README: all listed values are machine-learned estimates of what the stated method would give and should not be cited as calculations or measurements. Some random noise has been added.

In the case of the P_Sn substitutional defect in the first coordination shell of the Nb_i defect in SnO (remark: all defects neutral), the pairwise binding energy from estimated HSE06 is 0.8 eV.
Within estimated HSE06, the pair binding strength (energy by which the neutral pair lies below its separate neutral constituents) for F on the Si sublattice and N substituting for Ge on neighbouring sites in SiGe comes to 2.4 eV.
According to estimated HSE06, the pair binding strength (energy by which the neutral pair lies below its separate neutral constituents) for Bi at a site normally held by La and a single C atom replacing O side by side in La2O3 equals 3.7 eV.
Note that the estimated HSE06 pairwise binding energy for a complex of one Zn atom in place of a host Si atom and interstitial S at nearest-neighbour separation in SiGe (F-43m) (remark: all defects neutral) is about 1.4 eV.
For reference, the estimated r2SCAN relaxed adhesion energy (work per area to split the interface, minimized over which surface keeps the impurity) for Au(111) on AlF3(01-12) (rhombohedral trifluoride structure) with S at 4.9 atoms per nm² trapped beneath the film (remark: not checked against measurements) is about 0.01 J/m2.
For the film-substrate work of separation (including relaxation, with the impurity remaining on the surface where it is more stable) for the Na(110)/Al2O3(0001) (corundum structure) stack with 6.1 atoms/nm² of Mn between the layers (remark: this method failed a lab check: a work of adhesion's change between two substrates), the estimated r2SCAN+rVV10 value is 1.0 J/m2.
Result for monoclinic tungsten trioxide-type WO3(010) coated with Pt(111), with 13.5 atoms/nm² of Cl at the boundary (remark: this method failed a lab check: a work of adhesion's change between two substrates), estimated r2SCAN+rVV10 level, impurity-modified work of separation: about 0.5 J/m2.
In the case of a complex of Sb on the O sublattice and the Mg vacancy at nearest-neighbour separation in rock-salt MgO, the binding energy (neutral pair relative to its separate neutral parts, positive if bound) from estimated HSE06 is 3.78 eV.
The estimated r2SCAN prediction for the segregation energy (dopant energy at the best interface site minus that inside the semiconductor) of one P atom in place of a host Si atom at the interface that Si(001) forms with Ni2In3 (remark: an idealized interface) is about -0.8 eV.
Evaluating the segregation energy per atom (most stable interface position minus a position inside the semiconductor) for the Rh2Ge/Si(001) interface with interstitial Ru (remark: an idealized interface) with estimated r2SCAN gives -2.43 eV.
The estimated r2SCAN prediction for the dopant segregation energy (best interface site relative to the semiconductor interior, negative if the interface is preferred) of an extra Sc atom between lattice sites sitting between the Bi film and the Si(001) surface (remark: an idealized interface) is -1.1 eV.
